Rough figures, taken from calculations and perturbed at random

Q: What does approximate HSE give for a defect pair of a C-on-Si antisite and the C self-interstitial in 4H-SiC?
A: The (2+/1+) level relative to the valence band maximum is 0.98 eV.

Task: estimate the approximate HSE result for a defect pair of a substitutional Al impurity at the Ga site and a substitutional O impurity at the N site in wurtzite GaN.
Answer: pairing energy (isolated defects minus complex) for Fermi energy at the conduction band edge -0.33 eV

Q: What does approximate HSE give for a defect pair of a substitutional Ga impurity at the In site and a substitutional Hf impurity at the In site in bixbyite In2O3 in Ia-3, #206?
A: The pairing energy (isolated defects minus complex) for neutral pair from neutral constituents is -0.03 eV.

Q: What does approximate HSE give for B on Si's site next to Ga on Si's site in alpha-quartz SiO2 in P3221 (remark: the host may rearrange around B_Si–Ga_Si(0))?
A: The pairing energy (isolated defects minus complex) for Fermi energy at the valence band edge is 0.7 eV.

Task: estimate the approximate HSE result for a defect pair of a substitutional Be impurity at the Ga site and a substitutional Ca impurity at the Ga site in β-Ga2O3 in C2/m, #12.
Answer: (0/1-) level relative to the valence band maximum 1.3 eV

Task: estimate the approximate HSE result for a defect pair of a substitutional C impurity at the O site and an O vacancy in corundum (Al2O3).
Answer: pairing energy (isolated defects minus complex) for (C(O)–V(O))^{1-} from C(O)^{1-} + V(O)^{0} 0.7 eV

Task: estimate the approximate HSE result for a defect pair of a substitutional Cl impurity at the Te site and a Te vacancy in zinc-blende ZnTe (remark: the host may rearrange around Cl_Te–v_Te(-1); the host may rearrange around Cl_Te(-1); v_Te can rearrange into a lower defect).
Answer: pairing energy (isolated defects minus complex) for (Cl(Te)–V(Te))^{1-} from Cl(Te)^{1-} + V(Te)^{0} 1.55 eV

Task: estimate the approximate HSE result for a defect pair of a substitutional Li impurity at the Mg site and a substitutional Ti impurity at the Mg site in MgO in Fm-3m, #225.
Answer: pairing energy (isolated defects minus complex) for Fermi energy at mid-gap 0.79 eV

Q: What does approximate r²SCAN give for Ga migration by the interstitial mechanism in TiO2 in P42/mnm (rutile, charge +3)?
A: The E_m along [0 0 1] is 0.22 eV.

Task: estimate the approximate HSE result for a defect pair of a substitutional B impurity at the Si site and a Si-on-Hf antisite in zircon-type HfSiO4.
Answer: (1-/2-) level relative to the valence band maximum 5.69 eV

Q: What does approximate HSE give for a defect pair of a substitutional C impurity at the N site and a substitutional C impurity at the N site in cubic BN?
A: The pairing energy (isolated defects minus complex) for (C(N)–C(N))^{0} from C(N)^{0} + C(N)^{0} is 1.77 eV.

Q: What does approximate HSE give for a defect pair of a substitutional Al impurity at the Y site and a substitutional Al impurity at the Y site in cubic Y2O3?
A: The (0/1-) level relative to the valence band maximum is 5.45 eV.

Q: What does approximate HSE give for C on N's site next to Zn on Al's site in wurtzite AlN in P63mc (remark: C_N–Zn_Al(+3) has rearranged away from the named sites)?
A: The pairing energy (isolated defects minus complex) for (C(N)–Zn(Al))^{3+} from C(N)^{3+} + Zn(Al)^{0} is 3.68 eV.

Q: What does approximate HSE give for O on As's site next to a vacancy of As in zinc-blende GaAs in F-43m (remark: the host may rearrange around O_As–v_As(0); O_As–v_As can rearrange into a lower defect; v_As can rearrange into a lower defect)?
A: The pairing energy (isolated defects minus complex) for (O(As)–V(As))^{0} from O(As)^{1+} + V(As)^{1-} is 1.24 eV.

Q: What does approximate r²SCAN give for Ga migration by the vacancy mechanism in Ti in P63/mmc (hcp, on Ti's site, paired with a vacancy of Ti)?
A: The migration barrier in the (0 0 1) plane is 1.15 eV.

Task: estimate the approximate HSE result for a defect pair of a substitutional F impurity at the O site and H in an interstitial position in cubic Sc2O3 in Ia-3, #206.
Answer: pairing energy (isolated defects minus complex) for Fermi energy at mid-gap -0.03 eV

Task: estimate the approximate HSE result for a defect pair of a substitutional N impurity at the O site and H in an interstitial position in α-quartz GeO2.
Answer: (2+/1+) level relative to the valence band maximum 0.02 eV

Task: estimate the approximate HSE result for a defect pair of a substitutional Si impurity at the Hf site and a substitutional Zr impurity at the Hf site in HfO2 in Pca21, #29.
Answer: pairing energy (isolated defects minus complex) for neutral pair from neutral constituents -0.09 eV

Task: estimate the approximate HSE result for a defect pair of a substitutional Ag impurity at the Zn site and H in an interstitial position in zinc-blende ZnS.
Answer: pairing energy (isolated defects minus complex) for (Ag(Zn)–H(i))^{2-} from Ag(Zn)^{1-} + H(i)^{1-} -0.72 eV

Q: What does approximate HSE give for a defect pair of a substitutional Al impurity at the Sn site and a substitutional Nb impurity at the Sn site in rutile SnO2 in P42/mnm, #136?
A: The pairing energy (isolated defects minus complex) for (Al(Sn)–Nb(Sn))^{0} from Al(Sn)^{1-} + Nb(Sn)^{1+} is 0.33 eV.

Q: What does approximate HSE give for a defect pair of a substitutional P impurity at the Si site and a substitutional Sb impurity at the Si site in zinc-blende SiGe in F-43m, #216 (compositionally ordered alloy) (remark: at or just beyond a band edge in HSE06)?
A: The (1+/0) level relative to the valence band maximum is 1.2 eV.

Task: estimate the approximate HSE result for a defect pair of a substitutional W impurity at the Hf site and a substitutional Y impurity at the Zr site in HfZrO4 in Pc, #7 (compositionally ordered alloy) (remark: some electrons of W_Hf–Y_Zr(-5) may be the host's own; some electrons of W_Hf(-4) may be the host's own).
Answer: pairing energy (isolated defects minus complex) for (W(Hf)–Y(Zr))^{5-} from W(Hf)^{4-} + Y(Zr)^{1-} -0.31 eV

Q: What does approximate HSE give for Al on Ga's site next to Li on Zn's site in InGaZnO4 in P2/m (an ordered alloy)?
A: The pairing energy (isolated defects minus complex) for (Al(Ga)–Li(Zn))^{0} from Al(Ga)^{0} + Li(Zn)^{0} is -0.26 eV.

Task: estimate the approximate HSE result for a defect pair of an O vacancy and H in an interstitial position in monoclinic ZrO2 (remark: the atom fills the vacancy).
Answer: (0/1-) level relative to the valence band maximum 5.06 eV